These calculated values have been blurred a little, so none is exact

Q: What does approximate HSE06 give for the (As_Si + S_Si) complex in Si?
A: The (0/+) defect level above the top of the valence band is 0.13 eV.

Task: estimate the approximate HSE06 result for the (O_C + P_Si) complex in β-SiC.
Answer: (2+/3+) defect level above the top of the valence band 0.47 eV

Q: What does approximate HSE06 give for a Hf_Al center in AlN?
A: The (0/+) defect level above the top of the valence band is 5.06 eV.

Task: estimate the approximate HSE06 result for C on Si's site next to F on O's site in alpha-quartz SiO2 (P3221).
Answer: (-/0) defect level above the top of the valence band 6.52 eV